Zr3LiBr4 (Pm-3m)
functional: ML-r²SCAN
resistivity ρ at 300 K: 88 μΩ cm

Cu8Zr (Pm)
functional: ML-r²SCAN
resistivity ρ at 300 K: 18.3 μΩ cm

Au2Y5 (C2/c)
functional: ML-r²SCAN
resistivity ρ at 300 K: 194 μΩ cm

Zr6PtO4 (I4/mmm)
functional: ML-r²SCAN
resistivity ρ at 300 K: 62 μΩ cm